1. LaN on amorphous Al2O3: ML-r2SCAN (remark: a learned potential made the glass) unrelaxed W_sep 2.00 J/m^2
2. Ta₀.₄₈Cr₀.₄₄N₀.₀₈ glass (ρ = 2.800 g/cm³): ML-r2SCAN (remark: a learned potential made the glass) static dielectric constant ε0 17.7
3. Y0.5Bi0.5InO3/BiScO3 on Ba0.5Pb0.5Zr0.5Ti0.5O3(001): an ML model of a dielectric-dependent hybrid + SOC (remark: this method failed a lab check) valence band discontinuity ΔEv (positive if higher in the first layer) 0.05 eV
4. a-HfO₂/IrLu interface, interfacial oxygen 7 nm⁻²: ML-r2SCAN (remark: a learned potential made the glass) unrelaxed W_sep 4.00 J/m^2